Output of a DFT surrogate:

| crystal | functional | remark | predicted Tauc band gap [eV] |
|---|---|---|---|
| Hf0.51Ta0.2Ge0.17La0.12O2.04 glass | ML-r2SCAN with HSE06's shift | a learned potential made the glass; this method failed a lab check | 5.13 |
| amorphous Si79Y11Ca10 oxynitride with 17% N | ML-r2SCAN with HSE06's shift | a learned potential made the glass; this method failed a lab check | 5.62 |
| Hf0.38Sc0.36W0.26O2.08 glass | ML-r2SCAN with HSE06's shift | a learned potential made the glass; this method failed a lab check | 4.27 |
| amorphous Nb51Hf28Zr11La10 oxide | ML-r2SCAN with HSE06's shift | a learned potential made the glass; this method failed a lab check | 4.35 |